Surrogate-model predictions for real and hypothetical materials (not calculations):

Pt(111)/δ-MoN-type MoN(10−11) by ML-r2SCAN+rVV10 (remark: this method failed a lab check) -> work of separation (WoS) 3.8 J/m^2
Rh(111)/Ga2O3(11−20) (corundum type) by ML-r2SCAN+rVV10 (remark: this method failed a lab check) -> work of separation (WoS) 1.7 J/m^2